According to ML-r²SCAN with HSE06 band edges, La on Ba's site in Ba2MgSi2O7 [C2/c] (in the growth that favours it most) (remark: further charges may be stable) has a defect formation energy with E_F halfway between the VBM and CBM of -0.89 eV.
At the ML-r²SCAN with HSE06 band edges level, the Si_Sb defect in RbSbSiO5 [Pna21] (in the growth environment that most promotes this defect) (remark: further charges may be stable) shows a defect formation energy with E_F halfway between the VBM and CBM of 2.11 eV.
According to ML-r²SCAN+rVV10 with HSE06 band edges, the Cd_Zn defect in CdZn2S3 [Fdd2] (in the growth environment that most promotes this defect) (remark: further charges may be stable) has a defect formation energy with E_F halfway between the VBM and CBM of 0.07 eV.
According to an ML model of the study of a defect (r²SCAN, against HSE06's band edges), the In_Cd defect in CdBeSe2 [Pna21] (remark: further charges may be stable) has an E_form (mid-gap Fermi level, growth conditions favoring the defect) of 0.17 eV.
At the ML-r²SCAN+rVV10 with HSE06 band edges level, the N_S defect in Ge7S8 [Imm2] (in the growth environment that most promotes this defect) (remark: further charges may be stable) shows a defect formation energy with E_F halfway between the VBM and CBM of 1.62 eV.
At the ML-r²SCAN with HSE06 band edges level, the V_P defect in ordered Mg0.25Zn0.75Sn0.5Ge0.5P2 [P-1] (in the growth environment that most promotes this defect) (remark: further charges may be stable) shows a defect formation energy with E_F halfway between the VBM and CBM of 1.58 eV.
According to ML-r²SCAN with HSE06 band edges, the Al_Se defect in La2H4Se [P3m1] (in the growth environment that most promotes this defect) (remark: further charges may be stable) has a defect formation energy with E_F halfway between the VBM and CBM of 2.70 eV.
At the ML model of the study of a defect (r²SCAN, against HSE06's band edges) level, the Ir_Ti defect in n = 3 Ruddlesden–Popper Sr4Ti3O10 (remark: further charges may be stable) shows an E_form (mid-gap Fermi level, growth conditions favoring the defect) of -0.01 eV.
According to ML-r²SCAN with HSE06 band edges, the Se_As defect in Cu6Sn3As4S12 [R3] (in the growth environment that most promotes this defect) (remark: further charges may be stable) has a defect formation energy with E_F halfway between the VBM and CBM of 1.39 eV.
According to an ML model of the study of a defect (r²SCAN+rVV10, against HSE06's band edges, with one trapped carrier's self-interaction removed), the C_P defect in ZnGaAlSiP4 [I-4] (remark: further charges may be stable) has an E_form (mid-gap Fermi level, growth conditions favoring the defect) of 1.55 eV.
According to ML-r²SCAN+rVV10 with HSE06 band edges, the H_i defect in Pd3P2S8 [P-3m1] (in the growth environment that most promotes this defect) (remark: further charges may be stable) has a defect formation energy with E_F halfway between the VBM and CBM of 1.15 eV.
According to an ML model of the study of a defect (r²SCAN, against HSE06's band edges, with one trapped carrier's self-interaction removed), the Cu_In defect in Na3InSb2 [P21/c] (remark: further charges may be stable) has an E_form (mid-gap Fermi level, growth conditions favoring the defect) of 0.99 eV.
According to ML-r²SCAN with HSE06 band edges, the V_Zn defect in CaZn2P2 [P42mc] (in the growth environment that most promotes this defect) (remark: further charges may be stable) has a defect formation energy with E_F halfway between the VBM and CBM of 0.32 eV.
According to ML-r²SCAN with HSE06 band edges, the C_P defect in BaSi2P3 [P21/c] (in the growth environment that most promotes this defect) (remark: further charges may be stable) has a defect formation energy with E_F halfway between the VBM and CBM of 1.84 eV.
At the ML-r²SCAN+rVV10 with HSE06 band edges level, the V_Cd defect in ordered CdTe0.75Se0.25 [Pmm2] (in the growth environment that most promotes this defect) (remark: further charges may be stable) shows a defect formation energy with E_F halfway between the VBM and CBM of 1.35 eV.
At the ML model of the study of a defect (r²SCAN, against HSE06's band edges) level, the H_i defect in Al4SnO8 [Pa-3] (remark: further charges may be stable) shows an E_form (mid-gap Fermi level, growth conditions favoring the defect) of 0.48 eV.
According to an ML model of the study of a defect (r²SCAN, against HSE06's band edges, with one trapped carrier's self-interaction removed), interstitial Ni in Y3Ga5O12 [Ia-3d] (remark: further charges may be stable) has an E_form (mid-gap Fermi level, growth conditions favoring the defect) of 2.55 eV.
At the ML-r²SCAN with HSE06 band edges level, V on Ga's site in CuHg2GaS4 [I-4] (in the growth that favours it most) (remark: further charges may be stable) shows a defect formation energy with E_F halfway between the VBM and CBM of 0.50 eV.
At the ML-r²SCAN+rVV10 with HSE06 band edges level, the Ni_Zn defect in ordered Mg0.75Zn0.25Se [P-43m] (in the growth environment that most promotes this defect) (remark: further charges may be stable) shows a defect formation energy with E_F halfway between the VBM and CBM of 0.68 eV.
At the ML-r²SCAN+rVV10 with HSE06 band edges level, the S_Se defect in GaSe2 [P1] (in the growth environment that most promotes this defect) (remark: further charges may be stable) shows a defect formation energy with E_F halfway between the VBM and CBM of 0.04 eV.
According to ML-r²SCAN with HSE06 band edges, Pt on Hf's site in Hf3O3N2 [Cm] (in the growth that favours it most) (remark: further charges may be stable) has a defect formation energy with E_F halfway between the VBM and CBM of 4.77 eV.
At the ML-r²SCAN with HSE06 band edges level, interstitial F in SrCaAsF [R3] (in the growth that favours it most) (remark: further charges may be stable) shows a defect formation energy with E_F halfway between the VBM and CBM of 0.47 eV.
According to an ML model of the study of a defect (r²SCAN, against HSE06's band edges), interstitial S in Ba3Y2O6 [I4/mmm] (remark: further charges may be stable) has an E_form (mid-gap Fermi level, growth conditions favoring the defect) of 2.15 eV.
According to ML-r²SCAN with HSE06 band edges, the v_V defect in Zn2VN3 [Cmc21] (in the growth environment that most promotes this defect) (remark: further charges may be stable) has a defect formation energy with E_F halfway between the VBM and CBM of 5.08 eV.